TaAl2 (P6222), Al migration by the interstitial mechanism, path: the easiest; ML-r2SCAN on a learned potential's paths; diffusion energy barrier 0.37 eV